# Predictions of a model fitted to DFT for known or invented materials

Compound & Space group & Theory & Static dielectric constant \\
\hline
Ra2B6O11 & P-3m1 & ML-DFT (r2SCAN) & 6.9 \\
RaSrSiS4 & P21/m & ML-DFT (r2SCAN) & 12.8 \\
CsTlSe3O7 & P-1 & ML-r2SCANh & 10.1 \\
SnSb2O6 & C2/c & ML-r2SCANh & 21.2 \\